Surrogate-model predictions

Task: estimate the estimated HSE06 result for an extra, interstitial iron atom beside a silicon atom occupying a hafnium site in monoclinic HfO2.
Answer: binding energy (positive if they attract) (Fermi level at the conduction band's bottom) 0.74 eV

Q: What does surrogate HSE06 give for the 1NN complex of one Br atom in place of a host O atom with the Fe-on-Al substitution in alpha-Al2O3 (space group R-3c)?
A: The neutral binding energy is 4.66 eV.

Task: estimate the ML-HSE06 result for the Cd-on-Ga substitution next to Se substituting for N in wurtzite GaN (space group P63mc).
Answer: pair binding energy at total charge +1 0.24 eV